Estimated by a model fitted to DFT

Compound  System  Method  Complex binding energy (> 0 is attractive) for (Bi$_{\mathrm{C}}$–F$_{\mathrm{C}}$)$^{×}$ formed from Bi$_{\mathrm{C}}$′ + F$_{\mathrm{C}}^{•}$ [eV]
4H-SiC  (F$_{\mathrm{C}}$–Bi$_{\mathrm{C}}$) defect complex  ML-predicted HSE06  2.05